A fitted model's guesses for possibly hypothetical materials (not simulated directly).

ML-r²SCAN run on triclinic Cr₃TaO₇ (space group P1̄, No. 2) finished: high-frequency dielectric constant ε∞ (r2SCAN) = 5.79
ML-r²SCAN, from the Fermi surface run on monoclinic InZn₃N₃ (space group P2/m, No. 10) finished: average plasma frequency = 1.19 eV
ML-HSE06 + SOC run on junction between AlAsSb (56.25% Sb) and MgSeTe (18.75% Te) (substrate: InP(110)) (remark: this method failed a lab check) finished: VBM of AlAs₀.₄₃₇₅Sb₀.₅₆₂₅ relative to MgSe₀.₈₁₂₅Te₀.₁₈₇₅ = 1.62 eV
ML-r²SCAN+rVV10 run on RbEuAsS3 (space group R-3) finished: shear modulus μ = 12.1 GPa
ML-r²SCAN with HSE06 band edges run on AlN(101̄0) covered by Pt₂Te₃ (remark: this method failed a lab check) finished: n-type SBH = 3.14 eV
ML-r²SCAN run on GaP(100) covered by ZrMo₂ finished: interfacial energy γ = -0.22 J/m^2
ML-r²SCAN run on RuSn2 (space group Cmcm) finished: Drude plasma energy ħΩ_p = 3.33 eV
ML-r²SCAN+rVV10 with HSE06 band edges run on monolayer Bi2Te3 on Ca2N (remark: this method failed a lab check) finished: n-type SBH = -0.77 eV